Estimates for ideal, clean interfaces

| formula | theory | remark | work of separation [J/m²] |
|---|---|---|---|
| Cr5B3 (001) grown on Ir (100) | estimated r2SCAN+rVV10 | - | 7.12 |
| TaAs (103) grown on Ca2Sn (001) | estimated r2SCAN+rVV10 | this method failed a lab check: work of separation | 1.63 |
| Rh2P (110) grown on NdOBr (001) | estimated r2SCAN+rVV10 | this method failed a lab check: work of separation | 0.41 |
| AlAs (110) grown on ZnSnAs2 (110) | estimated r2SCAN+rVV10 | - | 1.72 |
| P21/m ZrTe3(001) on Pnma CoB(210) | estimated r2SCAN+rVV10 | - | 1.04 |
| Be (0001) grown on GaS (0001) | estimated r2SCAN+rVV10 | this method failed a lab check: work of separation | 0.24 |
| R-3m CuAlO2(01-12) on Pm-3m PbTiO3(100) | estimated r2SCAN+rVV10 | - | 1.05 |
| TiAl (101) grown on Y3Ge4 (001) | estimated r2SCAN+rVV10 | - | 2.4 |
| Pm-3m TbZn(110) on R-3m SrCN2(01-12) | estimated r2SCAN+rVV10 | this method failed a lab check: work of separation | 0.93 |
| PdAs2 (100) grown on CuAl (001) | estimated r2SCAN+rVV10 | - | 1.9 |
| Hf2S (0001) grown on KI (100) | estimated r2SCAN+rVV10 | this method failed a lab check: work of separation | 0.51 |
| Nb3Se4 (10-10) grown on PtTe2 (0001) | estimated r2SCAN+rVV10 | - | 0.89 |
| Ir(111) on Nb2O5(111) (B-type pentoxide structure) | estimated r2SCAN+rVV10 | this method failed a lab check: a work of adhesion's change between two substrates | 1.36 |
| PrOCl (001) grown on tetragonal ZrO2 (100) | estimated r2SCAN+rVV10 | - | 0.41 |
| P-3m1 BaMg2Sb2(0001) on P63/mmc SrCuAs(0001) | estimated r2SCAN+rVV10 | - | 1.25 |
| P63/mmc Cd(10-10) on I-42m Cu2CdSiTe4(103) | estimated r2SCAN+rVV10 | this method failed a lab check: work of separation | 0.74 |